Rough figures, taken from calculations and perturbed at random

At the approximate hybrid DFT (HSE06) level, a vacancy–P defect pair (V_Si–P_Si) in 3C-SiC (remark: P_Si–v_Si(+1) can rearrange into a lower defect; P_Si–v_Si can rearrange into a lower defect; v_Si can rearrange into a lower defect) shows an E_bind for P_Si⁺¹ + V_Si⁰ -> (P_Si–V_Si)⁺¹ (positive = bound) of -0.13 eV.